Estimates for ideal, clean interfaces

Zr(0001) bonded to Si-terminated X1 oxyorthosilicate-type La₂SiO₅(010) by ML-estimated r²SCAN+rVV10 (remark: this method failed a lab check: a work of adhesion's change between two substrates) => work of separation 1.6 J/m²